Calculated results with some random noise added

Within approximate HSE06, C_O-C_O in alpha-aluminium oxide (R-3c) (remark: a level of C_O–C_O may be missing) is found to have a (0/−) charge transition level below the CBM of 3.47 eV.
H_i-V_S in 2H-tungsten disulphide was studied in approximate HSE06, where its Eb for (V_S–H_i)′ formed from V_S′ + H_i^× (energy cost of separating the pair) equals 1.92 eV.
Within approximate HSE06, V_C-P_C in 4H-silicon carbide is found to have a (+/−) charge transition level above the VBM of 2.25 eV.
Sn_Si-Pt_Si in diamond cubic silicon was studied in approximate HSE06, where its Eb for (Pt_Si–Sn_Si)^•• formed from Pt_Si^•• + Sn_Si^× (energy cost of separating the pair) equals 0.29 eV.
C_O-C_O in bixbyite indium sesquioxide (Ia-3) was studied in approximate HSE06 (remark: a level of C_O–C_O may be missing), where its (4+/2+) charge transition level below the CBM equals 1.35 eV.
Within approximate r²SCAN, migration of the Sn interstitial in ordered zinc-blende SiGe (F-43m) (charge state 0) is found to have a 3D migration barrier of 1.3 eV.
Within approximate r²SCAN, Cr migration by the interstitial mechanism in BAs (F-43m) (zinc-blende, charge +1, unpaired electrons: 5) is found to have a 3D migration barrier of 1.82 eV.
Nb on Hf's site next to interstitial N in monoclinic HfO2 (P21/c) was studied in approximate HSE06 (remark: Nb_Hf–N_i can rearrange into a lower defect; N_i can rearrange into a lower defect), where its Eb for (Nb_Hf–N_i)^•• formed from Nb_Hf^• + N_i^• (energy cost of separating the pair) equals 0.36 eV.
Within approximate HSE06, Sr_La-Sr_La in rhombohedral perovskite lanthanum aluminum oxide is found to have an Eb for neutral defects (energy cost of separating the pair) of 0.26 eV.
Within approximate HSE06, Cl_S-C_S in 2H-molybdenum(IV) sulfide (P6_3/mmc) is found to have an Eb for Fermi level at the valence band maximum (energy cost of separating the pair) of -0.06 eV.
Within approximate r²SCAN, migration of the Hf interstitial in orthorhombic disilicon dinitride oxide (Cmc2_1) (charge state +2, unpaired electrons: 2) is found to have a ΔEm ([0 0 1] direction) of 1.49 eV.
Within approximate HSE06, Hf_Si-B_Si in beta-silicon nitride (P6_3/m) (remark: some electrons of B_Si–Hf_Si(-2) may be the host's own) is found to have a (−/2−) charge transition level above the VBM of 5.2 eV.
Migration of the Cl interstitial in zinc-blende gallium antimonide (F-43m) (charge state -1) was studied in approximate HSE06, where its 3D migration barrier equals 0.81 eV.
Within approximate HSE06, Ge_Zr-Al_Zr in monoclinic zirconium oxide (P2_1/c) (remark: the host may rearrange around Al_Zr–Ge_Zr(+1)) is found to have a (+/0) charge transition level above the VBM of 0.5 eV.
Migration of the La interstitial in α-quartz germanium oxide (P3_121) (charge state +3) was studied in approximate r²SCAN, where its ΔEm ([0 0 1] direction) equals 0.73 eV.
V_O-N_O in hafnium orthosilicate (HfSiO4) (I4_1/amd) was studied in approximate HSE06 (remark: the host may rearrange around N_O–v_O(+6); N_O–v_O(+6) may not be converged), where its Eb for (N_O–V_O)^•••••• formed from N_O^•••• + V_O^•• (energy cost of separating the pair) equals -1.22 eV.
V_B-S_N in cubic boron nitride was studied in approximate HSE06, where its Eb for (S_N–V_B)′ formed from S_N^• + V_B′′ (energy cost of separating the pair) equals 4.43 eV.
Within approximate r²SCAN, migration of the Na interstitial in anatase titania (I4_1/amd) (charge state +1) is found to have a 3D migration barrier of 0.42 eV.
O_N-Li_Ga in wurtzite gallium(III) nitride (P6_3mc) was studied in approximate HSE06, where its Eb for (Li_Ga–O_N)^× formed from Li_Ga′ + O_N^• (energy cost of separating the pair) equals 1.15 eV.
Within approximate HSE06, Mg_Cu-Cl_O in dicopper oxide (Cu2O) (Pn-3m) (remark: Cl_O–Mg_Cu(0) can rearrange into a lower defect; Cl_O–Mg_Cu can rearrange into a lower defect) is found to have a (0/−) charge transition level below the CBM of 0.15 eV.
V_Zn-V_Zn in B4 zinc(II) oxide was studied in approximate HSE06 (remark: v_Zn–v_Zn(-4) may not be converged), where its (3−/4−) charge transition level above the VBM equals 2.07 eV.
Within approximate HSE06, Fe on Ga's site next to Zn on Ga's site in beta-Ga2O3 (C2/m) is found to have a (2+/+) charge transition level above the VBM of -0.11 eV.
S_N-O_N in wurtzite aluminum nitride (P6_3mc) was studied in approximate HSE06, where its Eb for (O_N–S_N)^•• formed from O_N^• + S_N^• (energy cost of separating the pair) equals -0.45 eV.
V_P-Mg_In in zinc-blende indium(III) phosphide (F-43m) was studied in approximate HSE06 (remark: at or just beyond a band edge in HSE06), where its (0/−) charge transition level above the VBM equals 1.21 eV.